Estimates for ideal, clean interfaces

With ML-predicted r2SCAN+rVV10, we obtain for a rhombohedral NaScO2 (10-14)/cubic Si (110) junction an ideal work of separation of 0.9 J/m^2.